Neural-network predictions for real and hypothetical materials (not calculations)

According to ML-r2SCAN+rVV10, melt-quenched amorphous Hf0.58Y0.21Zr0.21O1.895 (remark: a learned potential made the glass) has a formation energy E_f of -3.8 eV/atom.

At the ML-r2SCAN+rVV10 level, amorphous Al41Hf33Y20Si6 oxynitride with 37% N (remark: a learned potential made the glass) shows a formation energy E_f of -2.7 eV/atom.

According to ML-r2SCAN+rVV10, melt-quenched amorphous BSiAlOxNy (B:Si:Al = 40:39:21, O:N = 93:7) (remark: a learned potential made the glass) has a formation energy E_f of -2.7 eV/atom.

According to ML-r2SCAN+rVV10, amorphous Ge30Sb19Se19Te32 (remark: a learned potential made the glass) has a formation energy E_f of 0.0 eV/atom.

At the ML-r2SCAN+rVV10 level, melt-quenched amorphous Zr0.55Te0.13S0.32 (remark: a learned potential made the glass) shows a formation energy E_f of -1.2 eV/atom.

According to ML-r2SCAN+rVV10, melt-quenched amorphous In0.9Zr0.05Zn0.05O1.5 (remark: a learned potential made the glass) has a formation energy E_f of -1.9 eV/atom.

At the ML-r2SCAN+rVV10 level, melt-quenched amorphous In0.55Sc0.39Ga0.06O1.5 (remark: a learned potential made the glass) shows a formation energy E_f of -2.6 eV/atom.

According to ML-r2SCAN+rVV10, amorphous C84P7N9 at 3.057 g/cm³ (remark: a learned potential made the glass) has a formation energy E_f of 0.5 eV/atom.

At the ML-r2SCAN+rVV10 level, amorphous Sn73Ga21In6 oxide (remark: a learned potential made the glass) shows a formation energy E_f of -1.8 eV/atom.

At the ML-r2SCAN+rVV10 level, amorphous Co79Te21 oxide (remark: a learned potential made the glass) shows a formation energy E_f of -1.5 eV/atom.

At the ML-r2SCAN+rVV10 level, amorphous S19Si4Se77 (remark: a learned potential made the glass) shows a formation energy E_f of 0.0 eV/atom.

At the ML-r2SCAN+rVV10 level, melt-quenched amorphous La0.63Bi0.25Ba0.12O1.44 (remark: a learned potential made the glass) shows a formation energy E_f of -3.0 eV/atom.

At the ML-r2SCAN level, amorphous Ni52N29Si12W7 (remark: a learned potential made the glass) shows a formation energy E_f of -0.1 eV/atom.

According to ML-r2SCAN+rVV10, melt-quenched amorphous La0.53Ta0.47O1.97 (remark: a learned potential made the glass) has a formation energy E_f of -3.5 eV/atom.

According to ML-r2SCAN+rVV10, a-Ag0.38Ca0.24As0.38 (remark: a learned potential made the glass) has a formation energy E_f of -0.3 eV/atom.

At the ML-r2SCAN+rVV10 level, melt-quenched amorphous P0.22Te0.78 (remark: a learned potential made the glass) shows a formation energy E_f of 0.2 eV/atom.

At the ML-r2SCAN+rVV10 level, melt-quenched amorphous Ge0.49Ti0.39Si0.12O2 (remark: a learned potential made the glass) shows a formation energy E_f of -2.5 eV/atom.

According to ML-r2SCAN+rVV10, amorphous Si74H26 at 2.240 g/cm³ (remark: a learned potential made the glass) has a formation energy E_f of 0.2 eV/atom.

According to ML-r2SCAN+rVV10, melt-quenched amorphous Sn0.47Zn0.32Mg0.21O1.47 (remark: a learned potential made the glass) has a formation energy E_f of -1.9 eV/atom.

At the ML-r2SCAN level, a-Fe0.78Ni0.14Nb0.08 (remark: a learned potential made the glass) shows a formation energy E_f of 0.1 eV/atom.

At the ML-r2SCAN+rVV10 level, melt-quenched amorphous Ge0.03Te0.8Se0.17 (remark: a learned potential made the glass) shows a formation energy E_f of 0.1 eV/atom.

At the ML-r2SCAN+rVV10 level, melt-quenched amorphous Si0.44B0.28Ge0.21Y0.07O1.825 (remark: a learned potential made the glass) shows a formation energy E_f of -2.6 eV/atom.

At the ML-r2SCAN+rVV10 level, melt-quenched amorphous AlHfSiOxNy (Al:Hf:Si = 70:17:13, O:N = 60:40) (remark: a learned potential made the glass) shows a formation energy E_f of -2.5 eV/atom.

At the ML-r2SCAN+rVV10 level, melt-quenched amorphous SiAlBOxNy (Si:Al:B = 64:22:14, O:N = 60:40) (remark: a learned potential made the glass) shows a formation energy E_f of -2.1 eV/atom.